Approximate values from a learned model for possibly hypothetical materials (not first-principles results).

compound	functional	interface energy per unit area [J/m²]
La2Ni3/GaSb(001)	ML-r2SCAN meta-GGA	-1.51
IrSn/BP(001)	ML-r2SCAN meta-GGA	0.95
NbRh3/c-BN(001)	ML-r2SCAN meta-GGA	4.21
LaPt5/ZnSe(110)	ML-r2SCAN meta-GGA	0.53
LaPd3/AlN(000-1)	ML-r2SCAN meta-GGA	1.65
NiAl/Si(001)	ML-r2SCAN meta-GGA	1.09
ZrCr2 on InAlAs2(110)	ML-r2SCAN meta-GGA	0.13
Ti2In5/3C-SiC(001)	ML-r2SCAN meta-GGA	1.92
MoRh3 on InGaP2(110)	ML-r2SCAN meta-GGA	0.18
RhTe2/GaN(0001)	ML-r2SCAN meta-GGA	1.40
Pt3Sn/AlSb(001)	ML-r2SCAN meta-GGA	-0.84
Hf5Si3 on AlN(0001)	ML-r2SCAN meta-GGA	2.11
Pd2Ga/SiGe(110)	ML-r2SCAN meta-GGA	0.48
RhPb on Si(111)	ML-r2SCAN meta-GGA	-0.71
NbIr/In2AsP(001)	ML-r2SCAN meta-GGA	0.71
Ni on H-terminated diamond(111)	ML-r2SCAN meta-GGA	1.41
Ni/InGaAs2(001)	ML-r2SCAN meta-GGA	0.83
CaSi/diamond(111)	ML-r2SCAN meta-GGA	3.15
WC/AlAs(110)	ML-r2SCAN meta-GGA	2.72
CaSi/BeTe(110)	ML-r2SCAN meta-GGA	-0.97
PdAs2/O-terminated diamond(110)	ML-r2SCAN meta-GGA	1.72
RhSn2/SiGe(001)	ML-r2SCAN meta-GGA	0.74
Pd2B/AlGaSb2(001)	ML-r2SCAN meta-GGA	0.06
Co2Si/InAlAs2(001)	ML-r2SCAN meta-GGA	1.60